Surrogate-model predictions

Compound & Symmetry & Case & Theory & Migration barrier [eV] \\
\hline
ZrN & Fm$\bar{3}$m, cubic & Zr-vacancy-assisted migration of Zr-site vanadium, rock-salt & ML-predicted r²SCAN & 3.82 \\
α-Al2O3 & - & P_O + V_O complex with charge -1 & ML-predicted r2SCAN & 4.84 \\